Compound	Symmetry	Functional	Compression modulus [GPa]
Ac2O2(SO4)	C2/c, #15	ML-r²SCAN	99
Sr2Zr6Pt	Fm-3m, #225	ML-r²SCAN	62